Rough figures, taken from calculations and perturbed at random

approximate r2SCAN gives the interstitial Cr atom with charge 0 in HfO2 (Pca21) (polar orthorhombic, unpaired electrons: 2) (remark: If the spin changes on the way, to 4 unpaired electrons, the barrier in r2SCAN could be as low as 1.75 eV; If the spin changes on the way, to 4 unpaired electrons, the barrier in HSE06 could be as low as 1.60 eV) an activation energy for migration (along [0 0 1]) of 2.5 eV.

approximate HSE06 predicts that one Nb atom in place of a host Zr atom in the first coordination shell of the O_i defect in monoclinic ZrO2 (P21/c) has a location of ε(-1/-2) above the valence band edge of 3.79 eV.

approximate HSE06 predicts that C on O's site next to a vacancy of O in Hf0.5Zr0.5O2 in hafnia's polar orthorhombic form, with Hf and Zr in alternate (001) planes has a location of ε(+2/0) above the valence band edge of 3.24 eV.

approximate HSE06 gives mobile interstitial Ge in charge state +4 in Al2O3 (θ-phase) (remark: In r2SCAN a form with the displaced host atom further from the guest, or the host further rearranged, lies up to 0.2 eV below the lowest compact form) a migration energy (along [0 1 0]) of 1.36 eV.

approximate HSE06 predicts that F on C's site next to Si on C's site in 4H-SiC (P63mc) has a +3/+1 transition level relative to the CBM (downward) of 2.32 eV.

approximate HSE06 gives Mg on Si's site next to interstitial H in α-quartz SiO2 a thermodynamic charge transition level (0/-1) from the valence band of 1.88 eV.